Q: What does ML-r2SCAN give for NaTbSe2S2 (Pnnm)?
A: The shear elastic modulus is 24.1 GPa.

Task: estimate the ML-r²SCAN+rVV10 result for triclinic strontium magnesium zinc iodide SrMg4Zn10I27 (P-1).
Answer: shear elastic modulus 7.1 GPa